| compound | space group | case | functional | remark | result |
|---|---|---|---|---|---|
| Rh | Im-3m, #229 | dilute solid solution of silicon | ML-DFT (r2SCAN) | - | enthalpy of solution from the pure element -1.67 eV |
| Y7ZrW4S16 | Pm, #6 | - | ML-r²SCAN, quasi-harmonic to first order | - | r2SCAN-calculated average linear thermal expansivity at room temperature 8.7 ppm/K |
| Am2O2(SO4) | C2/c, #15 | (20-1) facet, from the bulk band edges | ML-r²SCAN+U | - | ionization potential 5.32 eV |
| MnGe3Te4 | R3m | Ge and Mn on each other's sites, charge: 0 | ML-r²SCAN+rVV10 | - | close anti-site pair energy 0.13 eV |
| Cs2RbVBr6 | Fm-3m, #225 | - | ML-hybrid DFT (HSE06) | - | predicted E_gap 2.83 eV |
| Mg4ZnO5 | C2/m, #12 | substitutional Dy on the Mg site | ML-hybrid DFT (HSE06) | further charges may be stable; 4f levels left out | transition level ε(+1/0) measured from the VBM 5.42 eV |
| amorphous aluminum magnesium phosphorus zirconium oxide (Mg/(Al+Mg+P+Zr) = 0.24, P/(Al+Mg+P+Zr) = 0.12, Zr/(Al+Mg+P+Zr) = 0.09) | - | - | ML-DFT (r2SCAN) | a learned potential made the glass | ε(0) 9.0 |
| Zn7Ge2NbN9 | P21/m, #11 | neutral Ge-site vacancy, Ge-rich chemical potentials | ML-DFT (r2SCAN) | - | E_form 5.07 eV |